According to ML-r²SCAN with HSE06 band edges, the Si vacancy in Cu2MgSiS4 (#121) (remark: further charges may be stable) has an acceptor ionization energy (0/−) of 1.04 eV. According to ML-r2SCAN, a HfPt3/Ga2AsP(110) Schottky junction has an interfacial energy of 1.04 J/m². At the ML-r2SCAN level, Na3AsS4 (101) (#114) (from the bulk band edges) shows an ionisation energy of 4.80 eV. At the ML model of a dielectric-dependent hybrid with spin–orbit coupling level, the β-Al0.25In0.25Ga1.5O3/β-(InxGa1−x)2O3 (x = 0.125) heterojunction, coherently strained to (−201)-oriented β-Al1.5Ga0.5O3 (remark: this method failed a lab check) shows a valence-band edge of β-Al0.25In0.25Ga1.5O3 above that of β-In0.25Ga1.75O3 of -0.02 eV. At the ML-r²SCAN+rVV10 level, 2L-Hg3Cu2O4Br2 (remark: this method failed a lab check) shows an interfacial work of separation of 0.374 J/m². At the ML-r²SCAN+U level, Mg3HfO4 (#10) (remark: without LO-TO splitting) shows a highest phonon wavenumber at q = 0 (without LO–TO splitting) of 621 cm^-1. At the ML-r²SCAN+rVV10 level, single-layer PtSe2/NbC(100) shows a work of adhesion W_adh for rigid separation of 1.00 J/m². According to ML-HSE06, the Mg vacancy in Sm2MgSnO6 (#14) (remark: further charges may be stable; 4f levels left out) has an ε(+/0) − Ev of 1.04 eV. According to ML-r2SCAN, Sr3BiGe4O12 (#229) has a shear modulus of 109 GPa. At the ML-r²SCAN+rVV10 level, a neutral Y vacancy in Y6Rh2Se5S2 (C2/m) (Y-rich) shows a ΔEf of 3.65 eV. According to ML-r2SCAN, KLi3WO5 (#12) has a low-frequency dielectric constant of 10.8. According to ML-HSE06, C at the O position in Ag2RaO4 (#88) (remark: further charges may be stable) has an acceptor ionization energy (0/−) of 2.10 eV. At the ML-r²SCAN with HSE06 band edges level, a TiAl2/AlGaN2(0001) Schottky junction (remark: this method failed a lab check) shows an Ec − EF at the interface of 1.24 eV. At the ML-r²SCAN+rVV10 with HSE06 band edges level, P4/nmm CaHI(001) on I41/a CaZnF4(101) shows a valence-band edge of CaHI above that of CaZnF4 of 2.62 eV. At the ML-r2SCAN level, CsRbPbSnBi2 (#19) (temperature: 300) shows a mean κ_lat at room temperature with no phonon–isotope scattering (r2SCAN phonon BTE) of 0.240 W m-1 K-1. According to ML-r2SCAN, HfO2 with a Cd3Zr overlayer, with 4.5 O/nm² at the interface (remark: a learned potential made the glass) has a work of adhesion Wad for rigid separation of 3.38 J/m². At the ML-r²SCAN+rVV10 with HSE06 band edges level, the Cd vacancy in Cs4CdAs14 (#14) (under the most favorable growth conditions for the defect) (remark: further charges may be stable) shows a formation energy (EF = Eg/2) of 1.03 eV. According to ML-r²SCAN+rVV10, Li(H2S)(SH) (C2/m) (remark: without LO-TO splitting) has a highest phonon wavenumber at q = 0 (without LO–TO splitting) of 2560 cm^-1. According to ML-r²SCAN+rVV10, SiTc6Ge3As2 (#167) has an enthalpy of formation of -0.15 eV per atom. According to ML-vdW-DF-cx, Sn6TeSe3S2 (P63/m) has a predicted VBM–CBM gap of 0.35 eV. At the ML-r²SCAN+rVV10 level, Sr2ZnSiS5 (110) (#129) shows a surface energy γ of 0.63 J/m². According to an ML model of a learned potential, non-crystalline Al0.58Si0.36Ti0.06O1.71 has a mass density of 2.62 g cm⁻³. At the ML-r²SCAN with HSE06 band edges level, Ba on Nb's site in Ba4Nb2O9 (P-3m1) (in the growth that favours it most) (remark: further charges may be stable) shows a formation energy (EF = Eg/2) of 2.45 eV. At the ML-HSE06 level, Ti at the Al position in Y3BeAlS7 (#173) (remark: further charges may be stable) shows an acceptor ionization energy (0/−) of 2.48 eV.